Estimated by a model fitted to DFT

| formula | theory | remark | work of separation [J/m²] |
|---|---|---|---|
| I4/m Ti₅Te₄(110) with a P2₁3 CoSi(110) overlayer | ML-predicted r2SCAN+rVV10 | - | 1.21 |
| P6₃/mmc SrCuAs(101̄2) with a C2/m TaAs₂(201̄) overlayer | ML-predicted r2SCAN+rVV10 | this method failed a lab check: work of separation | 1.54 |
| F4̄3m SiGe(110) with a Fd3̄m Ge(100) overlayer | ML-predicted r2SCAN+rVV10 | - | 2 |
| Pbcn Rh₂S₃(100) with a Pbcn FeAl₃Si₂(001) overlayer | ML-predicted r2SCAN+rVV10 | this method failed a lab check: work of separation | 2.93 |